Values estimated by a neural network for known or invented materials (not first-principles results).

Within ML-DFT (r2SCAN), orthorhombic Ni2PtSe2S2 in Cmc21, #36 is found to have a magnetic moment of 0.000 μB/atom.
Within ML-DFT (r2SCAN), orthorhombic RbLiPu2O4 in Cmcm, #63 is found to have an estimated band gap with spin-orbit coupling of 0.25 eV.
Within ML-DFT (r2SCAN), hexagonal LuBi2 in P63/mmc, #194 is found to have a bulk over shear modulus of 3.00.
amorphous Zr77Hf14Al9 oxide was studied in ML-r2SCAN+rVV10 (remark: a learned potential made the glass), where its mean bond length equals 2.108 Å.